ML estimates for real and hypothetical materials:

When KLaMo2O8 (potassium lanthanum molybdenum oxide) (#2) is calculated with ML-r²SCAN (remark: without LO-TO splitting), the highest-frequency Γ mode without LO–TO splitting is 943 cm⁻¹.
We ran ML-r²SCAN on Ca2Nb2O7 (C2/m) (remark: without LO-TO splitting) and found that its highest-frequency Γ mode without LO–TO splitting is 894 cm⁻¹.
When CuCrGeS4 (#74) is calculated with ML-r²SCAN (remark: without LO-TO splitting), the highest-frequency Γ mode without LO–TO splitting is 395 cm⁻¹.
When ZnFeSn2O6 (zinc iron tin oxide) (#1) is calculated with ML-r2SCAN+U (remark: without LO-TO splitting), the highest-frequency Γ mode without LO–TO splitting is 642 cm⁻¹.
When Zr3TiO8 (I-42m) is calculated with ML-r2SCANh (remark: without LO-TO splitting), the highest-frequency Γ mode without LO–TO splitting is 763 cm⁻¹.
When ordered Ba3.5Ca1.5SnBi3Sb (#2) is calculated with ML-r2SCAN+rVV10 (remark: without LO-TO splitting), the highest-frequency Γ mode without LO–TO splitting is 199 cm⁻¹.
We ran ML-r²SCAN on Mn6Nb15Ga3Si2B6 (#140) (remark: without LO-TO splitting) and found that its highest-frequency Γ mode without LO–TO splitting is 609 cm⁻¹.
When NaGaTe2 (Immm) is calculated with ML-r²SCAN (remark: without LO-TO splitting), the highest-frequency Γ mode without LO–TO splitting is 235 cm⁻¹.